Estimates for ideal, clean interfaces

tetragonal Zr$_3$Ge(100)/cubic PdCu$_3$(100) junction by ML-predicted r2SCAN+rVV10 -> work of separation per unit area 3.58 J/m2
P4/nmm InBi(102) on R-3m KTbS2(10-14) by ML-predicted r2SCAN+rVV10 (remark: this method failed a lab check: work of separation) -> work of separation per unit area 0.45 J/m2
tetragonal MnIr(112)/cubic VRh$_3$(100) junction by ML-predicted r2SCAN+rVV10 -> work of separation per unit area 4.73 J/m2
tetragonal ZrSiSe(001)/orthorhombic FeSe$_2$(101) junction by ML-predicted r2SCAN+rVV10 (remark: this method failed a lab check: work of separation) -> work of separation per unit area 0.31 J/m2
Fd-3m Ge(111) on Pm-3m CsBr(110) by ML-predicted r2SCAN+rVV10 -> work of separation per unit area 0.36 J/m2
tetragonal Ca$_4$As$_2$O(103)/orthorhombic SrCaGe(100) junction by ML-predicted r2SCAN+rVV10 -> work of separation per unit area 1.01 J/m2
cubic MgPd(111)/hexagonal SrCuAs(11$\bar{2}$0) junction by ML-predicted r2SCAN+rVV10 (remark: this method failed a lab check: work of separation) -> work of separation per unit area 2.14 J/m2
orthorhombic Pt$_3$Ge$_2$(100)/monoclinic Cu$_2$GeS$_3$(010) junction by ML-predicted r2SCAN+rVV10 (remark: this method failed a lab check: work of separation) -> work of separation per unit area 1.75 J/m2
Al$_2$O$_3$(01$\bar{1}$2) (corundum structure)–Cu$_3$Au(111) interface by ML-predicted r2SCAN+rVV10 (remark: this method failed a lab check: a work of adhesion's change between two substrates) -> interface separation energy 1.23 J/m2
cubic NiAl(111)/cubic GeTe(111) junction by ML-predicted r2SCAN+rVV10 (remark: this method failed a lab check: work of separation) -> work of separation per unit area 2.27 J/m2
orthorhombic Cr$_3$C(011)/cubic LuIr$_2$(100) junction by ML-predicted r2SCAN+rVV10 -> work of separation per unit area 4.55 J/m2
hexagonal Tl(10$\bar{1}$1)/hexagonal Mg(10$\bar{1}$0) junction by ML-predicted r2SCAN+rVV10 -> work of separation per unit area 1.1 J/m2